# Approximate values from a learned model for possibly hypothetical materials (not calculations)

According to ML-r2SCAN+rVV10, SrAl2As2Se8 (R3) has an effective hole mass of 2.79 m_e.

At the ML-DFT-HSE06 level, TlEuBr3 (Cmcm) shows a predicted energy band gap of 2.62 eV.

According to ML-r2SCAN+rVV10 with HSE06 band edges, the F-43m CdSe(110)/Fm-3m SnTe(110) heterointerface, fit 4 has a hole barrier from the film into the substrate of -1.54 eV.

According to ML-DFT-r2SCAN, a dilute As solute in Mg (Fm-3m) has a solution energy relative to the elemental solute of -0.75 eV.

According to ML-r2SCAN+rVV10, Pmmn Ag3Sn(001) on a P-3m1 CaZn2P2(0001) substrate (remark: this method failed a lab check) has an ideal work of separation of 0.92 J m-2.

According to ML-HSE06 on a learned potential's paths, Tl vacancy (V_Tl) diffusion in TlHg5Br11 (C2/m) (ion charge: 1, path: the easiest) has a migration barrier of 1.42 eV.

According to ML-r2SCAN+rVV10, a-Al2O3-Ta2O5 (44 mol% Ta2O5, balance Al2O3) (remark: a learned potential made the glass) has an E of 117 GPa.

According to ML-r2SCAN+U, with HSE06's ε∞, tetragonal double perovskite strontium zinc tungstate has a static dielectric constant ε0 of 27.4.

At the ML-DFT-r2SCAN level, Y3Al5TiO14 (Pmn2_1) shows an effective mass of electrons of 9.7 m_e.

At the ML-DFT-r2SCAN level, Ca5Au2 on ZnO(10-10) shows a γ_int of -3.10 J m-2.

According to ML-DFT-r2SCAN, Mo6RuZn (Pm-3) has a bulk modulus K of 261 GPa.

According to ML-DFT-r2SCAN, Ti6InSb(221) surface (Pm-3) has a workfunction of 3.72 eV.

According to ML-r2SCAN+rVV10, amorphous Si70B19Mn11 oxynitride with 46% N (remark: a learned potential made the glass) has a material density of 2.82 g/cm³.

At the ML-r2SCAN+U level, RbCoF4 (P21/c) shows a formation energy per atom of -2.56 eV atom⁻¹.

At the ML-DFT-r2SCAN level, C7H17NaO10(101) surface (P2_1) shows a γ_surf of 0.19 J m-2.

According to ML-DFT-r2SCAN, ordered Cu3Ta0.5Nb0.5Se4 (F-43m) has a G of 24.5 GPa.

At the ML-r2SCAN+rVV10 level, ordered Hg0.5Mg0.5Te (Cm) shows an effective hole mass of 0.57 m_e.

At the ML-r2SCAN+rVV10 with HSE06 band edges level, Ga(010) deposited on AlPO4(10−12) (berlinite structure) shows an n-type Schottky barrier height of 2.91 eV.

At the ML-DFT-r2SCAN level, Cu2HgSiTe2Rh2 (P1) shows a bulk modulus K of 97 GPa.

At the ML-DFT-r2SCAN level, a-Si0.94Hf0.06O2 (remark: a learned potential made the glass) shows a static relative permittivity of 4.17.

According to ML-DFT-r2SCAN, one tellurium and one tungsten atom with their lattice sites swapped in BaW2TeO9 (P2_1) (charge: 0) has an energy required to interchange two atoms on nearby lattice sites of 1.60 eV.

At the ML-DFT-r2SCAN level, ordered Ga0.5In0.5Sb (P-4m2) shows a G of 27.4 GPa.

According to ML-DFT-r2SCAN, largely disordered Cr3Ir on amorphous Al2O3 (remark: a learned potential made the glass; this method failed a lab check) has an effective workfunction Φ_eff of 4.45 eV.

According to ML-r2SCAN+rVV10, CoSi2(111)/1L SnO has an unrelaxed interfacial cleavage energy of 1.21 J m-2.

At the ML-HSE06 + spin-orbit coupling level, an AlAsSb (Sb fraction 0.1875)/SiGe (Ge fraction 0.96875) heterostructure on InP(001) (remark: this method failed a lab check) shows an electron barrier from the first layer into the second layer of -0.38 eV.

At the ML-r2SCAN with HSE06 band edges level, Pm_Cl in GaPO3ClF (P3) (remark: further charges may be stable; 4f levels left out) shows a trap level Et − Ev (0/+1) of 3.93 eV.

According to ML-DFT-r2SCAN, BeGaAl2GeN5 (Cmc2_1) has an optical permittivity ε_opt of 4.78.

At the ML-r2SCAN+rVV10 level, TlIn2Br3 (P2_1/m) shows an effective hole mass of 0.48 m_e.

At the ML-DFT-r2SCAN level, Ge3O2Au2 (C2/m) shows a bulk modulus K of 56 GPa.

According to ML-DFT-r2SCAN, ZnAlSnF (P3m1) has a G of 17.6 GPa.

According to ML-DFT-r2SCAN, one carbon and one titanium atom with their lattice sites swapped in LaScTaTi4VC8 (R-3m) (charge: 0) has an energy required to interchange two atoms on nearby lattice sites of 6.71 eV.

According to ML-r2SCAN+rVV10 with HSE06 band edges, P4/nmm PbClF(001) on C2/c BiO2(100) has a hole barrier from the film into the substrate of -1.37 eV.